Surrogate-model predictions

fluorite CaF2, complex of a Ba_Ca substitution and lanthanum substituting for calcium
functional: ML-estimated HSE06
energy gain upon Ba_Ca(0) + La_Ca(0) → Ba_Ca–La_Ca(0): 0.15 eV

Al2O3 [R-3c], Ge migration by the interstitial mechanism, corundum, charge +2
functional: surrogate r2SCAN
migration barrier: 2.43 eV

C-type Sc2O3, Y on Sc's site next to interstitial Sc
functional: ML-estimated HSE06
defect-pair binding energy for Y_Sc(0) + Sc_i(+3) → Y_Sc–Sc_i(+3): 0.26 eV

c-Si, P_Si-Cr_i complex
functional: ML-HSE06
pair binding energy at total charge +2: -0.44 eV

Ge [Fd-3m], Nb migration by the vacancy mechanism, diamond-cubic, on Ge's site, paired with a vacancy of Ge, charge 0
functional: ML-estimated r2SCAN
rate-limiting migration barrier: 1.45 eV

ferroelectric orthorhombic HfO2, P_Hf substitutional defect and W substituting for Hf side by side
functional: estimated HSE06
remark: shallow levels aren't counted
+4/+3 thermodynamic level (from VBM): 0.08 eV

monoclinic Ga2O3, substitutional N on the O sublattice paired with interstitial K
functional: surrogate HSE06
pair binding energy at total charge 0: 0.54 eV

anatase TiO2 [I41/amd], interstitial Co next to interstitial Cu
functional: surrogate HSE06
remark: shallow levels aren't counted
thermodynamic charge transition level (+3/+2) from the valence band: 2.63 eV

alpha-quartz GeO2 [P3121], substitutional Ti on the Ge sublattice next to a Ni interstitial
functional: surrogate HSE06
binding energy evaluated at mid-gap: 0.17 eV

bixbyite In2O3, extra Cr atom between lattice sites as a nearest neighbour of a single S atom replacing O
functional: ML-predicted HSE06
binding energy of the complex formed via S_O(+2) + Cr_i(+3) → S_O–Cr_i(+5): -1.38 eV

3C-SiC, nearest-neighbor pair of a F interstitial and Ga on the C site
functional: ML-estimated HSE06
stabilization energy of the pair in Ga_C(0) + F_i(+1) → Ga_C–F_i(+1): 1.4 eV

GaAs [F-43m], diffusing S interstitials in the +1 charge state, zinc-blende
functional: estimated HSE06
diffusion barrier: 1 eV

2H-WSe2, nearest-neighbor pair of Sn replacing a W atom and As on the Se site
functional: surrogate HSE06
binding energy, neutral complex from neutral partners: 0.11 eV

wurtzite AlN, nearest-neighbour pair of one Fe atom in place of a host Al atom and a single N interstitial
functional: ML-estimated HSE06
binding energy (positive if they attract) (Fe_Al(0) + N_i(0) → Fe_Al–N_i(0)): 1.14 eV

wurtzite GaN [P63mc], complex of Li at a Ga site and Mo on the Ga site
functional: ML-predicted HSE06
energy lowering upon pairing, Li_Ga(-2) + Mo_Ga(+1) → Li_Ga–Mo_Ga(-1): 1.21 eV

hexagonal La2O3 [P-3m1], Re at a La site paired with a Ta atom occupying a La site
functional: surrogate HSE06
remark: shallow levels aren't counted
transition level above valence band (+2/+1): 4.14 eV

HfZrO4 [Pc], arsenic at a zirconium site next to the zirconium vacancy, an ordered alloy
functional: surrogate HSE06
binding energy (positive if they attract) (As_Zr(+1) + v_Zr(-2) → As_Zr–v_Zr(-1)): 0.9 eV

wurtzite ZnO, first-neighbour pair formed by In at a site normally held by Zn and an extra N atom between lattice sites
functional: ML-predicted HSE06
binding energy associated with In_Zn(+1) + N_i(+1) → In_Zn–N_i(+2): -0.65 eV

AlAs, C on interstitial sites carrying total charge -1, zinc-blende
functional: surrogate r2SCAN
migration enthalpy: 0.97 eV

tetragonal SrTiO3, nearest-neighbor pair of an extra, interstitial N atom and substitutional F on the O sublattice
functional: estimated HSE06
binding energy (positive if they attract) (F_O(+1) + N_i(0) → F_O–N_i(+1)): -0.03 eV

ZB InP, Cu on In's site next to P on In's site
functional: surrogate HSE06
remark: shallow levels aren't counted
transition level for +1/0 relative to the VBM: 0.13 eV

rutile SnO2, missing O atom beside a W atom occupying a Sn site
functional: ML-predicted HSE06
binding energy of the complex formed via W_Sn(+1) + v_O(+1) → W_Sn–v_O(+2): 0.4 eV

C [Fd-3m], F on C's site next to interstitial Mn
functional: ML-predicted HSE06
remark: shallow levels aren't counted
thermodynamic +1/0 level above the valence band: 2.12 eV

monoclinic ZrO2, Ba on Zr's site next to Nb on Zr's site
functional: surrogate HSE06
binding energy (positive if they attract) (between neutral defects): 2.58 eV